# Predictions of a model fitted to DFT (not simulated directly)

ML-r2SCAN+rVV10 with HSE06 band edges gives the RhTe2/PbI2 monolayer contact (remark: this method failed a lab check) an electron injection barrier of 0.78 eV.

ML-r2SCAN with HSE06 band edges predicts that Ti on the O site in trigonal TiO2 (space group #164) (growth conditions giving the lowest defect formation energy) (remark: further charges may be stable) has a defect formation enthalpy with the Fermi energy at midgap of -0.92 eV.

ML-DFT-HSE06 predicts that tetragonal La2AuInTe5 (space group #92) has a predicted band gap of 1.05 eV.

ML-DD-RSH-CAM with spin-orbit coupling predicts that triclinic K3AgSn2Se6 (space group #1) has a predicted band gap of 2.97 eV.

ML-r2SCAN with HSE06 band edges predicts that Be on the Al site in trigonal Sr3Al3Ge2SbO14 (space group #150) (growth conditions giving the lowest defect formation energy) (remark: further charges may be stable) has a defect formation enthalpy with the Fermi energy at midgap of 0.66 eV.

ML-DFT-r2SCAN predicts that wurtz-stannite Cu2ZnGeTe4 has a r2SCAN electronic dielectric constant of 13.3.

ML-r2SCAN+rVV10 gives hexagonal Hf(10-10) on top of cubic CrN(100) (remark: this method failed a lab check) a work of separation per unit area of 3.72 J m⁻².

ML-HSE06+SOC gives ZnCdTe (6.25% Zn)/HgZnTe (62.5% Hg) on a (001) CdTe substrate (remark: this method failed a lab check) a barrier height for electrons going from the first layer to the second layer of -0.64 eV.

ML-DFT-r2SCAN gives amorphous Ni89B11 alloy (remark: a learned potential made the glass) a formation energy of 0.06 eV atom⁻¹.

ML-r2SCAN+rVV10 gives the Rh(111)/TaC(001) interface (remark: this method failed a lab check) an interface separation energy of 3.87 J m⁻².

ML-DFT-r2SCAN gives Zn and Mn on each other's sites in Zn2MnAl (space group Fm-3m) (charge: 0) a ΔE for site exchange of a nearby atom pair of 0.37 eV.

ML-HSE06+SOC gives In0.4375Al0.5625P0.625Sb0.375/GaSb on GaSb(001) (remark: this method failed a lab check) a barrier height for holes going from the first layer to the second layer of -0.54 eV.

ML-r2SCAN and r2SCAN+rVV10 predicts that trigonal Cs4Rb8MgCd2Cl18 (space group #164) has a static εr of 5.84.

ML-DFT-r2SCAN predicts that tetragonal RbPrTe4(110) surface (space group #125) (remark: 4f levels left out) has an ionization energy of 4.21 eV.

ML-DFT-PBEsol gives orthorhombic LaWC2 (space group #62) an E_form of -0.21 eV atom⁻¹.

ML-r2SCAN with HSE06's shift predicts that amorphous 48.9HfO2–40ZrO2–11.1Sc2O3 (mol%) (remark: a learned potential made the glass; this method failed a lab check) has a predicted Tauc gap of 5.25 eV.

ML-r2SCAN+rVV10 predicts that a-Si36As23Se41 (remark: a learned potential made the glass) has a mass density ρm of 3.53 g/cc.

ML-r2SCAN+rVV10 with HSE06 band edges gives the fcc Cu(110)/rhombohedral KYS2(10-14) interface (remark: this method failed a lab check) an electron injection barrier of 0.69 eV.

ML-r2SCAN+rVV10 with HSE06 band edges gives Fm-3m NaF(100) on I41/a HfGeO4(001) a barrier height for holes going from the film to the substrate of -1.45 eV.

ML-r2SCAN with hybrid band edges predicts that amorphous Sn0.8Lu0.2O1.9 on monolayer WSe2 (remark: a learned potential made the glass; this method failed a lab check) has a conduction-band offset ΔEc (barrier for electrons) of -1.48 eV.

ML-r2SCAN+rVV10 with HSE06 band edges predicts that Pm-3m NiAl(111) on R3m GeTe(11-20) (remark: this method failed a lab check) has an electron injection barrier of 0.57 eV.

ML-r2SCAN+D3 gives a-Si16Ga15Se69 (remark: a learned potential made the glass) a formation energy of -0.38 eV atom⁻¹.

ML-DFT-r2SCAN predicts that Y2(CN2)3 (space group C2/m) (at 300 K) has an isotopically pure lattice thermal conductivity of 9.7 W m⁻¹ K⁻¹.

ML-r2SCAN+U predicts that tetragonal RbRuF4 (space group #109) has an electron effective mass of 25.9 m_e.